# Predictions of a model fitted to DFT for known or invented materials (not first-principles results)

ML-r2SCAN with HSE06 band edges gives a Li-on-Zn substitution (LiZn) in ZnAu2F8 (zinc gold fluoride) [P21/c, monoclinic] (remark: further charges may be stable) an acceptor ionization energy (0/-1) of 1.36 eV.
ML-r²SCAN predicts that intermetallic Mg11Zr2Sc2Ni6 [C2/m, monoclinic] has a predicted VBM–CBM gap of 0.00 eV.
ML-r2SCAN+rVV10 gives intermetallic Ca2Ga2Bi3 [C2/m, monoclinic] a predicted VBM–CBM gap of 0.00 eV.
ML-r²SCAN gives LaRuPtP2 (lanthanum ruthenium platinum phosphide) [Pm, monoclinic] a predicted VBM–CBM gap of 0.00 eV.
an ML model of a dielectric-dependent hybrid+SOC gives the KxNa1−xTaO3 (x = 0.5)–LaxY1−xScO3 (x = 0.5) heterointerface on KTa0.25Nb0.75O3(001) (remark: this method failed a lab check) a valence band offset (first layer relative to the second layer) of -0.08 eV.
ML-r²SCAN gives Ti2BiAs (titanium bismuth arsenide) [P-3m1, trigonal] a formation energy of -0.63 eV atom⁻¹.
ML-r²SCAN predicts that Co2Si on top of AlGaN2(0001) has an interfacial energy σ of 2.23 J m-2.
ML-PBE0 predicts that WO(P2O7) [C2/m] has an ion-clamped dielectric constant of 3.18.
ML-r²SCAN predicts that the (0 1 0) face of Th4Sb3Te [Cmmm, orthorhombic] has a surface formation energy of 0.68 J m-2.
ML-r2SCAN+rVV10 predicts that SrAl2Te4 (strontium aluminum telluride) [Cccm, orthorhombic] has a bulk modulus B0 of 28.4 GPa.
ML-r²SCAN predicts that the (01-11) face of intermetallic ScNi2Zn2 [P3m1, trigonal] has a work function Φ of 3.93 eV.
ML-r²SCAN gives Hf2ZrC3 [P-3m1] a bulk resistivity at room temperature of 14.0 μΩ cm.
ML-r²SCAN predicts that C12H20Si2 [C2221, orthorhombic] has a mh* of 6.6 m₀.
an ML model of a dielectric-dependent hybrid+SOC predicts that the AgTaO3–Ca0.5Pb0.5Sn0.25Ti0.75O3 heterointerface on SrTiO3(001) (remark: this method failed a lab check) has a conduction band offset (second layer relative to the first layer) of -0.13 eV.
ML-r²SCAN predicts that the (1 0 0) face of intermetallic DyAg4Cd [F-43m, cubic] has a work function Φ of 3.97 eV.
ML-r²SCAN gives a neutral Ir monovacancy (VIr) in Sr3Ir4Ge4 (strontium iridium germanide) [Immm, orthorhombic] (under iridium-rich conditions) an E_f of 0.88 eV.